Estimates for ideal, clean interfaces

formula	method	remark	result
Au(100)/Mo(100) interface	ML-estimated r2SCAN+rVV10	-	work of interfacial separation 3.57 J m-2
Pm-3m Na3OCl(100) on R-3m RbTbSe2(0001)	ML-estimated r2SCAN+rVV10	-	work of interfacial separation 0.41 J m-2
Au(110)/ZnTe(110) interface	ML-estimated r2SCAN+rVV10	this method failed a lab check: work of separation	work of interfacial separation 0.98 J m-2
Pm-3m FeCo(110) on P-3m1 MgBe2N2(0001)	ML-estimated r2SCAN+rVV10	this method failed a lab check: work of separation	work of interfacial separation 1.34 J m-2
bcc W(110)/LaZn(110) interface	ML-estimated r2SCAN+rVV10	-	work of interfacial separation 3.26 J m-2
Pmmn Cu3Al(100) on I4/mmm Ca4As2O(103)	ML-estimated r2SCAN+rVV10	this method failed a lab check: work of separation	work of interfacial separation 1.78 J m-2
tetragonal MoO2(101)/Sr3V2O8(01-12) interface	ML-estimated r2SCAN+rVV10	this method failed a lab check: work of separation	work of interfacial separation 1.16 J m-2
Fd-3m NdPt2(110) on P63/mmc Os(0001)	ML-estimated r2SCAN+rVV10	-	work of interfacial separation 3.87 J m-2
ZrTe3(001)/Ta3B2(100) interface	ML-estimated r2SCAN+rVV10	-	work of interfacial separation 2.29 J m-2
ZrTe3(10-1)/Rh(110) interface	ML-estimated r2SCAN+rVV10	-	work of interfacial separation 2.79 J m-2
Nb5Si3(110)/Li(100) interface	ML-estimated r2SCAN+rVV10	-	work of interfacial separation 2.34 J m-2
MoP2(010)/Zr9S2(001) interface	ML-estimated r2SCAN+rVV10	-	work of interfacial separation 3.92 J m-2
I4/mmm WSi2(001) on P21/c NdPO4(010)	ML-estimated r2SCAN+rVV10	this method failed a lab check: work of separation	work of interfacial separation 0.87 J m-2
Ba(110)/Sr-terminated SrMoO3(001) interface	ML-estimated r2SCAN+rVV10	this method has passed no lab check, and failed one on pairs that react	work of separation (WoS) 0.85 J m-2
Ca(001)/TiO2-terminated BaTiO3(001) interface	ML-estimated r2SCAN+rVV10	this method failed a lab check: a work of adhesion's change between two substrates	work of separation (WoS) 2.63 J m-2
Ce(111)/Pd2Si(0001) interface	ML-estimated r2SCAN+rVV10	this method has passed no lab check, and failed one on pairs that react	work of separation (WoS) 3.1 J m-2
CrO2(100)/VP(10-10) interface	ML-estimated r2SCAN+rVV10	-	work of interfacial separation 1.63 J m-2
Fd-3m LuRh2(110) on Fm-3m Cs2PtCl6(110)	ML-estimated r2SCAN+rVV10	this method failed a lab check: work of separation	work of interfacial separation 1.78 J m-2
ScNi2(111)/BeS(110) interface	ML-estimated r2SCAN+rVV10	this method failed a lab check: work of separation	work of interfacial separation 1.43 J m-2
Pm-3m RuAl(110) on Fdd2 Y3Ge5(001)	ML-estimated r2SCAN+rVV10	-	work of interfacial separation 3.1 J m-2
Au(111)/ScRh3(100) interface	ML-estimated r2SCAN+rVV10	-	work of interfacial separation 3.2 J m-2
CaH2(001)/Cs2PtC2(10-10) interface	ML-estimated r2SCAN+rVV10	-	work of interfacial separation 0.55 J m-2
C2/c Pd5B2(100) on R-3m PtCoO2(0001)	ML-estimated r2SCAN+rVV10	-	work of interfacial separation 4.84 J m-2
Ta3N5(001)/BaCu2S2(100) interface	ML-estimated r2SCAN+rVV10	-	work of interfacial separation 2.07 J m-2
PbI2(0001)/BaWO4(001) interface	ML-estimated r2SCAN+rVV10	-	work of interfacial separation 0.26 J m-2
Pt2Ge(10-11)/PtAl(100) interface	ML-estimated r2SCAN+rVV10	-	work of interfacial separation 2.83 J m-2
Pbam Bi2Al4O9(010) on F-43m GaAs(110)	ML-estimated r2SCAN+rVV10	-	work of interfacial separation 0.5 J m-2
YN(100)/Ca3VN3(100) interface	ML-estimated r2SCAN+rVV10	-	work of interfacial separation 0.43 J m-2
ScPt(110)/Hf5Si3(10-10) interface	ML-estimated r2SCAN+rVV10	-	work of interfacial separation 3.57 J m-2
BaBiO3(10-1)/Cs2GeF6(110) interface	ML-estimated r2SCAN+rVV10	-	work of interfacial separation 0.71 J m-2
Ta2C(0001)/MnAl(001) interface	ML-estimated r2SCAN+rVV10	-	work of interfacial separation 4.66 J m-2
Al(111)/BeAl2O4(100) interface	ML-estimated r2SCAN+rVV10	this method failed a lab check: a work of adhesion's change between two substrates	work of separation (WoS) 1.43 J m-2